Machine-learning estimates, not calculations

According to ML-predicted HSE06 hybrid DFT, Mg at the La position paired with interstitial Fe in rhombohedral lanthanum aluminate (R-3c) has a complex binding energy (isolated defects minus complex) for (Mg(La)-Fe(i))[+2] formed from Mg(La)[-1] + Fe(i)[+3] of 1.61 eV.
According to ML-HSE06 hybrid DFT, Mg on Si's site next to interstitial N in 4H-SiC (P63mc) has a complex binding energy (isolated defects minus complex) for E_F = E_v + E_g/2 of 1.4 eV.
At the estimated HSE06 hybrid DFT level, In at the Sc position paired with interstitial vanadium in cubic scandium oxide shows a complex binding energy (isolated defects minus complex) for (In(Sc)-vanadium(i))[+1] formed from In(Sc)[0] + vanadium(i)[+1] of 0.24 eV.
At the ML-HSE06 hybrid DFT level, P at the S position paired with Y at the Mo position in 2H-molybdenum disulfide shows a complex binding energy (isolated defects minus complex) for neutral pair from neutral constituents of 0.44 eV.
According to ML-predicted HSE06 hybrid DFT, Cd at the Si position paired with interstitial Na in β-silicon nitride has a complex binding energy (isolated defects minus complex) for neutral pair from neutral constituents of 5.46 eV.
At the surrogate HSE06 hybrid DFT level, N at the P position paired with Sn at the In position in indium phosphide shows a complex binding energy (isolated defects minus complex) for neutral pair from neutral constituents of 0 eV.
At the ML-estimated HSE06 hybrid DFT level, Se at the O position paired with an O-site vacancy in bixbyite indium oxide (Ia-3) shows a complex binding energy (isolated defects minus complex) for n-type limit, E_F = E_c of 0.52 eV.
At the ML-estimated HSE06 hybrid DFT level, O at the N position paired with interstitial F in hexagonal boron nitride shows a complex binding energy (isolated defects minus complex) for E_F = E_v + E_g/2 of 2.54 eV.
According to estimated HSE06 hybrid DFT, substitutional Au paired with substitutional Li in silicon has a complex binding energy (isolated defects minus complex) for E_F = E_v + E_g/2 of 2.17 eV.
According to ML-estimated HSE06 hybrid DFT, Y at the Hf position paired with interstitial Fe in baddeleyite-type hafnium oxide has a complex binding energy (isolated defects minus complex) for (Y(Hf)-Fe(i))[+3] formed from Y(Hf)[-1] + Fe(i)[+4] of 1.21 eV.
At the ML-predicted HSE06 hybrid DFT level, B at the Si position paired with the O self-interstitial in low quartz (silica) shows a complex binding energy (isolated defects minus complex) for (B(Si)-O(i))[+1] formed from B(Si)[0] + O(i)[+1] of 2.11 eV.
At the ML-predicted HSE06 hybrid DFT level, Ga on Al's site next to interstitial Ni in alpha-Al2O3 (R-3c) shows a complex binding energy (isolated defects minus complex) for (Ga(Al)-Ni(i))[+2] formed from Ga(Al)[0] + Ni(i)[+2] of 0.12 eV.